Machine-learning estimates, not calculations

{"formula": "cuprite Cu2O", "case": "vacancy left by a missing Cu atom directly beside a single B atom replacing Cu", "xc": "ML-predicted HSE06", "binding energy (positive if they attract) (Fermi level at the valence band's top) [eV]": 1.32}
{"formula": "zinc-blende AlAs", "case": "complex of barium at an aluminum site and substitutional beryllium on the aluminum sublattice", "xc": "ML-predicted HSE06", "binding energy for all-neutral constituents [eV]": 1.24}
{"formula": "bulk 2H-WS2", "case": "complex of P occupying one W site and a single C atom replacing S at nearest-neighbour separation", "xc": "ML-HSE06", "binding energy (positive if they attract) (Fermi level at mid-gap) [eV]": 0.05}
{"formula": "tetragonal SrTiO3", "sg": "I4/mcm", "case": "Na on Sr's site next to W on Ti's site", "xc": "ML-predicted HSE06", "binding energy for all-neutral constituents [eV]": 2.96}
{"formula": "zinc-blende CdTe", "sg": "F-43m", "case": "complex of P on the Te site and a Co interstitial", "xc": "ML-predicted HSE06", "binding energy (positive if they attract) (P_Te(-1) + Co_i(+2) → P_Te–Co_i(+1)) [eV]": 0.88}
{"formula": "α-quartz SiO2", "case": "Br on the O sublattice next to the O monovacancy", "xc": "ML-predicted HSE06", "binding energy (positive if they attract) (Br_O(0) + v_O(0) → Br_O–v_O(0)) [eV]": 1.11}
{"formula": "silicon", "case": "complex of S on the Si site and an extra, interstitial Cr atom", "xc": "estimated HSE06", "binding energy of the complex formed via S_Si(0) + Cr_i(+1) → S_Si–Cr_i(+1) [eV]": 1.23}
{"formula": "4H-silicon carbide", "case": "defect pair of interstitial H and interstitial vanadium", "xc": "surrogate hybrid DFT (HSE06)", "complex binding energy (energy released on pairing) for (Hᵢ–vanadiumᵢ)• formed from Hᵢ′ + vanadiumᵢ•• [eV]": 2.31}
{"formula": "rutile TiO2", "case": "In_Ti substitutional defect in the first coordination shell of a vacant O site", "xc": "ML-HSE06", "binding energy (attraction positive) for In_Ti(-1) + v_O(+1) → In_Ti–v_O(0) [eV]": 0.18}
{"formula": "hafnon, HfSiO4", "case": "K-on-Si substitution and La at a site normally held by Hf side by side", "xc": "surrogate HSE06", "binding energy (attraction positive) for K_Si(+1) + La_Hf(-1) → K_Si–La_Hf(0) [eV]": 0.81}
{"formula": "monoclinic HfO2", "case": "complex of I on the O site and Si replacing a Hf atom", "xc": "ML-estimated HSE06", "pair binding energy (I_O(+4) + Si_Hf(+1) → I_O–Si_Hf(+5)) [eV]": 2.51}
{"formula": "wurtzite GaN", "case": "first-neighbour pair formed by an empty Ga lattice site and the Li_i defect", "xc": "ML-HSE06", "binding energy evaluated at the conduction band's bottom [eV]": 3.37}
{"formula": "monoclinic ZrO2", "case": "first-neighbour pair formed by the Ba_Zr substitutional defect and a single B atom replacing Zr", "xc": "ML-HSE06", "binding energy, neutral complex from neutral partners [eV]": 2.14}
{"formula": "wurtzite AlN", "case": "Na_Al-V_Al pair", "xc": "ML-predicted HSE06", "binding energy associated with Na_Al(0) + v_Al(0) → Na_Al–v_Al(0) [eV]": 2.02}
{"formula": "germanium", "case": "nearest-neighbor pair of tin in place of one germanium atom and silicon on the germanium site", "xc": "surrogate HSE06", "binding energy (positive if they attract) (Fermi level at the valence band's top) [eV]": 0.01}
{"formula": "bixbyite In2O3", "case": "Te_O substitution beside Be at an In site", "xc": "ML-predicted HSE06", "neutral binding energy [eV]": 1.87}